Machine-learning estimates for materials that may not exist (not simulated directly).

ML-r2SCAN+rVV10 gives amorphous SiBBaOxNy (Si:B:Ba = 52:26:22, O:N = 52:48) (remark: a learned potential made the glass) a modulus of elasticity of 75 GPa.

ML-r2SCAN+rVV10 gives Si–P–Al–O glass (27.4 at.% Si, 3.6 at.% P, 2 at.% Al and 66.9 at.% O) (remark: a learned potential made the glass) a modulus of elasticity of 66 GPa.

ML-r2SCAN+rVV10 gives amorphous Zn0.63Mg0.19Ga0.18O1.09 (remark: a learned potential made the glass) a modulus of elasticity of 96 GPa.

ML-r2SCAN predicts that amorphous Fe0.81Co0.15B0.04 (remark: a learned potential made the glass; the modulus is about 15% above a fully relaxed glass's) has a modulus of elasticity of 152 GPa.

ML-r2SCAN+rVV10 gives amorphous HfYOxNy (Hf:Y = 98:2, O:N = 65:35) (remark: a learned potential made the glass) a modulus of elasticity of 163 GPa.

ML-r2SCAN+rVV10 gives amorphous Nb0.63Ti0.19Ge0.18O2.315 (remark: a learned potential made the glass) a modulus of elasticity of 71 GPa.

ML-r2SCAN+rVV10 predicts that amorphous N56Zr35Si9 oxide (remark: a learned potential made the glass) has a modulus of elasticity of 61 GPa.

ML-r2SCAN predicts that amorphous Co0.77Y0.04B0.19 (remark: a learned potential made the glass; the modulus is about 15% above a fully relaxed glass's) has a modulus of elasticity of 161 GPa.